## MnH₄ (space group I4/mmm, No. 139)
ML-DFT-r2SCAN results
hydrostatic bulk modulus: 44 GPa

## Ti₂Ir₂Cu₂GaSn (space group R-3m, No. 166)
ML-DFT-r2SCAN results
hydrostatic bulk modulus: 184 GPa

## Be₂YCl₇ (space group P2₁/c, No. 14)
ML-r2SCAN+rVV10 results
hydrostatic bulk modulus: 14 GPa

## Fe₆MgO₈ (space group Fm-3m, No. 225)
ML-DFT-r2SCAN results
hydrostatic bulk modulus: 176 GPa

## Hf2Nb2Zn (space group I4/mmm)
ML-DFT-r2SCAN results
hydrostatic bulk modulus: 131 GPa

## NdAlCO (space group R-3m)
ML-DFT-r2SCAN results
hydrostatic bulk modulus: 155 GPa

## La₅Ga₄ (space group Pnma, No. 62)
ML-DFT-r2SCAN results
hydrostatic bulk modulus: 45 GPa

## Ba(BF4)F (space group C2/c)
ML-DFT-r2SCAN results
hydrostatic bulk modulus: 28 GPa

## ScGa₁₁Al₄P₁₆ (space group I-42m, No. 121)
ML-DFT-r2SCAN results
hydrostatic bulk modulus: 84 GPa

## PaFeSn (space group F-43m)
ML-DFT-r2SCAN results
hydrostatic bulk modulus: 102 GPa

## Pt₇Si (space group Fm-3m, No. 225)
ML-DFT-r2SCAN results
hydrostatic bulk modulus: 257 GPa

## Ru2CrSi (space group Fm-3m)
ML-DFT-r2SCAN results
hydrostatic bulk modulus: 272 GPa

## LiLaF₄ (space group I4₁/a, No. 88)
ML-DFT-r2SCAN results
hydrostatic bulk modulus: 72 GPa

## TiFe₃Sb₄F₂₄ (space group P2₁, No. 4)
ML-r2SCAN+U results
hydrostatic bulk modulus: 22 GPa

## NiCoSe₆ (space group P-1, No. 2)
ML-r2SCAN+rVV10 results
hydrostatic bulk modulus: 38 GPa

## V₅Cr₆Mn (space group Cmmm, No. 65)
ML-DFT-r2SCAN results
hydrostatic bulk modulus: 122 GPa